Learned estimates of DFT results for real and hypothetical materials (not calculations).

compound  symmetry  system  functional  remark  result
Pa5Au4Se  Immm  (211) surface  ML-RPBE  -  adsorption energy of OH calculated with the RPBE functional -1.68 eV
a-GeBTeSe (atomic ratio Ge:B:Te:Se = 32:17:45:6)  -  -  ML-r2SCAN with HSE06's shift  a learned potential made the glass; this method failed a lab check  predicted Tauc-plot optical bandgap 0.67 eV
Ca2Bi2O5  P-1  interstitial Zn  an ML model of the study of a defect (r2SCAN, against HSE06's band edges)  further charges may be stable  ΔH_f of the defect at E_F = E_VBM + E_g/2 in its most favorable growth limit 1.47 eV
SbTeBr  Pmn21  carriers: electrons  ML-HSE06 with spin-orbit coupling where it matters, over all directions  -  m_e* 0.28 m0